Surrogate-model predictions

Calculations on Au migration by the interstitial mechanism in ZrO2 (P42/nmc) (tetragonal, charge -1) with estimated hybrid DFT (HSE06) yield a migration barrier of 1.23 eV.

With ML-DFT (r2SCAN), we obtain for Sn_{i} migration in 3C-SiC (q=0) a migration barrier of 2.25 eV.

With surrogate DFT (r2SCAN), we obtain for Hf_{i} migration in zincblende ZnS (q=+2) a migration barrier of 1.41 eV.

With ML-estimated DFT (r2SCAN), we obtain for Mg migration by the vacancy mechanism in C (Fd-3m) (diamond-cubic, on C's site, paired with a vacancy of C, charge 0) a migration barrier of 8.83 eV.